crystal, symmetry, theory, result
BaHAsO4, "P1, No. 1", ML-r²SCAN, largest longitudinal g 39 mV m/N
Ti5Rh, Cmmm, ML-r²SCAN, sunlight absorbed by an opaque piece 40.5 %
BaCdCaSi2O7, "P21, No. 4", ML-r²SCAN, vibrational free energy (50 K) 74.9 meV/atom
Rb2Li2PuO4, "C2/m, No. 12", ML-r2SCAN shifted to the HSE06 gap, onset of direct absorption at 1 per μm 3.50 eV